Estimated by a model fitted to DFT

crystal  space group  system  functional  remark  result
corundum (Al2O3)  -  carbon-for-aluminum substitution neighboring a scandium-for-aluminum substitution  estimated HSE06 hybrid DFT  shallow levels aren't counted  (5-/4-) CTL above the VBM 7.15 eV
baddeleyite-type HfO2  -  phosphorus-for-oxygen substitution neighboring an interstitial cobalt atom  estimated HSE06 hybrid DFT  shallow levels aren't counted  (0/+) CTL above the VBM 3.2 eV
wurtzite GaN  -  hafnium-for-gallium substitution neighboring a tin-for-gallium substitution  surrogate HSE06 hybrid DFT  shallow levels aren't counted  (+/2+) CTL above the VBM 3.09 eV
Si2N2O  Cmc21  interstitial Cr next to interstitial K  surrogate HSE06 hybrid DFT  shallow levels aren't counted  (-/0) CTL above the VBM 5.1 eV
4H-SiC  -  gallium-for-silicon substitution neighboring a scandium-for-carbon substitution  ML-predicted HSE06 hybrid DFT  shallow levels aren't counted  (2-/-) CTL above the VBM 2.68 eV
cubic GaAs  -  tungsten-for-gallium substitution neighboring an interstitial lithium atom  ML-predicted HSE06 hybrid DFT  shallow levels aren't counted  (+/2+) CTL above the VBM 0.66 eV
cubic BAs  F-43m  carbon-for-arsenic substitution neighboring a lithium-for-boron substitution  ML-estimated HSE06 hybrid DFT  shallow levels aren't counted  (-/0) CTL above the VBM 0.33 eV
C  Fd-3m  B on C's site next to Si on C's site  surrogate HSE06 hybrid DFT  shallow levels aren't counted  (0/+) CTL above the VBM 0.29 eV
m-ZrO2  -  chlorine-for-oxygen substitution neighboring a hafnium-for-zirconium substitution  surrogate HSE06 hybrid DFT  shallow levels aren't counted  (-/0) CTL above the VBM 5.03 eV
diamond cubic Si  Fd-3m  calcium at a substitutional site neighboring indium at a substitutional site  surrogate HSE06 hybrid DFT  shallow levels aren't counted  (0/+) CTL above the VBM 0.29 eV
alpha-BeO  -  interstitial chromium atom neighboring an interstitial hydrogen atom  surrogate HSE06 hybrid DFT  shallow levels aren't counted  (3-/-) CTL above the VBM 9.12 eV
rutile GeO2  P42/mnm  Sc on Ge's site next to interstitial N  ML-HSE06 hybrid DFT  shallow levels aren't counted  (+/2+) CTL above the VBM 0.71 eV
α-quartz SiO2  -  scandium-for-silicon substitution neighboring an interstitial hydrogen atom  ML-predicted HSE06 hybrid DFT  shallow levels aren't counted  (0/+) CTL above the VBM 0.52 eV
antiferrodistortive SrTiO3  -  oxygen on the titanium site neighboring an interstitial lithium atom  ML-predicted HSE06 hybrid DFT  shallow levels aren't counted  (0/+) CTL above the VBM 2.72 eV
InGaZnO4  P2/m  scandium-for-gallium substitution neighboring a tungsten-for-indium substitution, chemically ordered alloy  ML-predicted HSE06 hybrid DFT  shallow levels aren't counted  (+/2+) CTL above the VBM 2.6 eV
h-BN  -  sulfur-for-nitrogen substitution neighboring a tungsten-for-boron substitution  surrogate HSE06 hybrid DFT  shallow levels aren't counted  (+/2+) CTL above the VBM 2.23 eV
HfSiO4  I41/amd  Te on O's site next to interstitial Na  ML-estimated HSE06 hybrid DFT  shallow levels aren't counted  (-/+) CTL above the VBM 5.85 eV
β-Ga2O3  C2/m  interstitial iron atom neighboring an interstitial lithium atom  ML-predicted HSE06 hybrid DFT  shallow levels aren't counted  (2+/3+) CTL above the VBM 1.77 eV